Task: estimate the ML-r2SCAN result for 51.5Al₂O₃-48.5TiO₂ glass (mol%) (remark: a learned potential made the glass).
Answer: DC dielectric constant 13.7

Q: What does ML-r2SCAN give for Ge₂₃As₁₉Ga₂₅S₃₃ glass (remark: a learned potential made the glass)?
A: The DC dielectric constant is 15.8.

Task: estimate the ML-r2SCAN result for 88.3Al₂O₃-5.8Lu₂O₃-5.8SiO₂ glass (mol%) (remark: a learned potential made the glass).
Answer: DC dielectric constant 8.7

Task: estimate the ML-r2SCAN result for amorphous Zn60Mo33Si7 oxide (remark: a learned potential made the glass).
Answer: DC dielectric constant 12.5

Task: estimate the ML-r2SCAN result for amorphous Si40B30Ti17Hf13 oxynitride with 26% N (remark: a learned potential made the glass).
Answer: DC dielectric constant 8.5

Task: estimate the ML-r2SCAN result for 59SiO₂-25.4CaO-11.6Bi₂O₃-4Al₂O₃ glass (mol%) (remark: a learned potential made the glass).
Answer: DC dielectric constant 9.4

Q: What does ML-r2SCAN give for 57.1TiO₂-17.9La₂O₃-12.9Ta₂O₅-12.1Nb₂O₅ glass (mol%) (remark: a learned potential made the glass)?
A: The DC dielectric constant is 25.1.

Q: What does ML-r2SCAN give for 51TiO₂-25WO₃-24ZnO glass (mol%) (remark: a learned potential made the glass)?
A: The DC dielectric constant is 20.1.

Task: estimate the ML-r2SCAN result for amorphous Mo57K26Al12Y5 oxynitride with 56% N (remark: a learned potential made the glass).
Answer: DC dielectric constant 14.6

Task: estimate the ML-r2SCAN result for 57.6SiO₂-29.4GeO₂-13Y₂O₃ glass (mol%) (remark: a learned potential made the glass).
Answer: DC dielectric constant 7.36

Q: What does ML-r2SCAN give for 56.7HfO₂-36.4GeO₂-7Nb₂O₅ glass (mol%) (remark: a learned potential made the glass)?
A: The DC dielectric constant is 14.4.

Task: estimate the ML-r2SCAN result for amorphous Zr49Sn23Zn18As10 oxide (remark: a learned potential made the glass).
Answer: DC dielectric constant 17.9

Q: What does ML-r2SCAN give for 22.5Al₂O₃-41.1SrO-26.5HfO₂-9.9Sc₂O₃ glass (mol%) (remark: a learned potential made the glass)?
A: The DC dielectric constant is 13.1.

Q: What does ML-r2SCAN give for 58P₂O₅-42Al₂O₃ glass (mol%) (remark: a learned potential made the glass)?
A: The DC dielectric constant is 4.74.

Q: What does ML-r2SCAN give for amorphous P54Ba24Sc15Ge7 oxide (remark: a learned potential made the glass)?
A: The DC dielectric constant is 8.4.

Task: estimate the ML-r2SCAN result for amorphous Hf58Si35Mg7 oxide (remark: a learned potential made the glass).
Answer: DC dielectric constant 11.8

Q: What does ML-r2SCAN give for amorphous Ti63Bi37 oxide (remark: a learned potential made the glass)?
A: The DC dielectric constant is 31.8.

Task: estimate the ML-r2SCAN result for amorphous Si75Al25 oxynitride with 11% N (remark: a learned potential made the glass).
Answer: DC dielectric constant 5.02

Q: What does ML-r2SCAN give for amorphous Ta43La31Ti26 oxide (remark: a learned potential made the glass)?
A: The DC dielectric constant is 22.4.

Task: estimate the ML-r2SCAN result for 70.9Ta₂O₅-29.1WO₃ glass (mol%) (remark: a learned potential made the glass).
Answer: DC dielectric constant 18.1

Q: What does ML-r2SCAN give for Zr₂₆As₃₇Ge₆Se₃₁ glass (remark: a learned potential made the glass)?
A: The DC dielectric constant is 20.0.

Task: estimate the ML-r2SCAN result for 41.8La₂O₃-31.2ZrO₂-22.7WO₃-4.3GeO₂ glass (mol%) (remark: a learned potential made the glass).
Answer: DC dielectric constant 22.2

Task: estimate the ML-r2SCAN result for 44.3Ga₂O₃-29.6Al₂O₃-26.1GeO₂ glass (mol%) (remark: a learned potential made the glass).
Answer: DC dielectric constant 10.0

Q: What does ML-r2SCAN give for 59.3SiO₂-34.9ZrO₂-5.8Na₂O glass (mol%) (remark: a learned potential made the glass)?
A: The DC dielectric constant is 8.3.

Q: What does ML-r2SCAN give for 35.2GeO₂-30.8ZnO-24.2SnO₂-9.9Ga₂O₃ glass (mol%) (remark: a learned potential made the glass)?
A: The DC dielectric constant is 11.5.

Q: What does ML-r2SCAN give for 41.9Nb₂O₅-38.7SiO₂-19.4La₂O₃ glass (mol%) (remark: a learned potential made the glass)?
A: The DC dielectric constant is 17.1.

Task: estimate the ML-r2SCAN result for B₀.₅₃Ge₀.₄₇O₀.₆₉₄N₀.₆₉₄ glass (remark: a learned potential made the glass).
Answer: DC dielectric constant 6.53

Q: What does ML-r2SCAN give for 84.4HfO₂-15.6Al₂O₃ glass (mol%) (remark: a learned potential made the glass)?
A: The DC dielectric constant is 16.6.

Task: estimate the ML-r2SCAN result for amorphous Cu76Ga14In10 oxide (remark: a learned potential made the glass).
Answer: DC dielectric constant 13.6

Q: What does ML-r2SCAN give for B₅₂H₄₈ glass (mass density 1.919 g cm⁻³) (remark: a learned potential made the glass)?
A: The DC dielectric constant is 8.0.

Task: estimate the ML-r2SCAN result for 67.1GeO₂-11.8Ga₂O₃-15.3ZnO-5.9Al₂O₃ glass (mol%) (remark: a learned potential made the glass).
Answer: DC dielectric constant 8.7

Q: What does ML-r2SCAN give for 35.9Al₂O₃-43.8SiO₂-20.3Na₂O glass (mol%) (remark: a learned potential made the glass)?
A: The DC dielectric constant is 6.44.